README: all listed values are machine-learned estimates of what the stated method would give and should not be cited as calculations or measurements. Some random noise has been added.

For In(101) on VN(001) (rock salt structure) with 5.2 F atoms per square nanometre between them (remark: not checked against measurements), the interfacial work of separation (both surfaces relaxed, impurity retained by the one that binds it more strongly) expected from ML-r2SCAN is about 0.7 J/m².
According to ML-r2SCAN, the relaxed work of separation for Ni(001) bonded to baddeleyite-type HfO2(001) with F at 5.7 atoms per nm² in between (remark: not checked against measurements) equals about 1.7 J/m².
Within the ML-r2SCAN+rVV10 approximation, the work of adhesion (energy per area to part the interface into relaxed surfaces, leaving the impurity where the energy is lower) for the Ag(111)/pseudobrookite-type Ta3N5(011) interface with H at 7.1 atoms per nm² (remark: this method failed its lab check) takes the value 0.5 J/m².
Method: ML-r2SCAN; property: relaxed separation work (lower of the values for leaving the impurity on the film or on the substrate); structure: rutile-type IrO2(100) coated with TiAl(101), with O at 0.40 monolayer coverage at the boundary (remark: not checked against measurements); value: about 4.09 J/m2.
The ML-r2SCAN interfacial work of separation for the Ir(001)-on-corundum-type Ga2O3(11-20) interface carrying 2/3 ML of Al (remark: not checked against measurements) is 2.1 J/m2.
For the work of adhesion (energy per area to part the interface into relaxed surfaces, leaving the impurity where the energy is lower) for Co(0001) bonded to BaO(001) (rock salt structure) with Cl at a coverage of 0.47 ML in between (remark: not checked against measurements), the ML-r2SCAN value is about 0.50 J/m2.
Within ML-r2SCAN, the relaxed adhesion energy (work per area to split the interface, minimized over which surface keeps the impurity) for YF3(001) (β-YF3 structure) coated with W(110), with 5.7 atoms of P per square nanometre at the boundary (remark: not checked against measurements) comes to 0.30 J/m².
We consider Co2Si-type Ni2Si(210) covered first with an amount of N equivalent to 0.61 ML and then with W(110) (remark: not checked against measurements), for which the ML-r2SCAN relaxed separation work is 1.50 J/m2.
Result for the Cd(0001)-on-polar orthorhombic hafnia-type HfO2(110) interface carrying C impurities at 1.0e15 cm⁻² (remark: this method failed a lab check: a work of adhesion's change between two substrates), ML-r2SCAN+rVV10 level, film-substrate work of separation (including relaxation, with the impurity remaining on the surface where it is more stable): 0.96 J/m².
The ML-r2SCAN+rVV10 relaxed work of separation for the Al(001)/TaSi2(11-21) (C40 structure) stack with 6.1 C atoms per square nanometre between the layers (remark: this method has passed no lab check, and failed one on pairs that react) is about 2.0 J/m².
The relaxed work of adhesion obtained with ML-r2SCAN for Ag(111) on rutile-type IrO2(100) with 2.8 atoms of F per square nanometre between them (remark: not checked against measurements) is 1.1 J/m2.
Note on Ag(111) on B-ended aluminium diboride-type TiB2(0001) with H impurities at 1.1e15 cm⁻² between them (remark: this method has passed no lab check, and failed one on pairs that react): relaxed work of separation (cost per unit area of detaching the film, with the impurity on the more favourable face) with ML-r2SCAN+rVV10 is 0.9 J/m².
At the ML-r2SCAN+rVV10 level, the work of separation after relaxation for Nb(110)/La2O3(0001) (A-type sesquioxide structure) with Al at 2.1 atoms per nm² between film and substrate (remark: this method failed a lab check: a work of adhesion's change between two substrates) is 1.65 J/m².
For a film of Ti(0001) on Al-ended Ti2AlC(0001) (211 MAX structure) with a sheet density of 8.9e14 O atoms per cm² at the interface (remark: not checked against measurements), ML-r2SCAN gives the relaxed film-substrate work of separation as 1.4 J/m².
For Na(110) on Sn-ended Zr2SnC(0001) (211 MAX structure) with 1.2e15 atoms/cm² of Al trapped beneath the film (remark: not checked against measurements), the ML-r2SCAN relaxed adhesion energy (work per area to split the interface, minimized over which surface keeps the impurity) is 1.0 J/m².
